Machine-learning estimates, not calculations

formula & space group & case & functional & remark & result \\
\hline
HfO2 & Pca21 & vacancy-mediated beryllium diffusion, polar orthorhombic, on Hf's site, paired with a vacancy of Hf, charge -6 & ML-predicted HSE06 & - & rate-limiting migration barrier 2.13 eV \\
bixbyite Y2O3 & - & empty Y lattice site paired with the Ti_Y substitutional defect at nearest-neighbour distance & surrogate HSE06 & shallow levels aren't counted & transition level above valence band (-2/-3) 4.61 eV \\
rutile GeO2 & P42/mnm & substitutional aluminum on the germanium sublattice next to lanthanum replacing a germanium atom & ML-HSE06 & - & binding energy when E_F lies at mid-gap -0.35 eV \\
bulk hexagonal BN & - & Br on N's site next to F on N's site & ML-HSE06 & - & binding energy of the pair in charge state +4 -2.4 eV \\
quartz (SiO2) & P3221 & Zr on Si's site next to interstitial Fe & ML-estimated HSE06 & - & fixed-charge binding energy for Zr_Si(0) + Fe_i(+2) → Zr_Si–Fe_i(+2) 0.42 eV \\
wurtzite GaN & - & Ti on Ga's site next to interstitial Cu & estimated HSE06 & - & binding energy of the complex formed via Ti_Ga(+1) + Cu_i(+1) → Ti_Ga–Cu_i(+2) -0.16 eV \\
monoclinic ZrO2 & P21/c & one F atom in place of a host O atom directly beside Na substituting for Zr & ML-HSE06 & - & binding energy (positive if they attract) (F_O(+1) + Na_Zr(+1) → F_O–Na_Zr(+2)) 0.33 eV \\
C & Fd-3m & Bi substituting for C paired with Cl on the C site & estimated HSE06 & - & association energy for Bi_C(+1) + Cl_C(0) → Bi_C–Cl_C(+1) 2.94 eV \\